Machine-learning estimates for possibly hypothetical materials (not calculations):

crystal	space group	system	functional	surface energy [J m⁻²]
RbLaZnTe3	Cmcm	(041)-oriented surface	ML-DFT-r2SCAN	0.27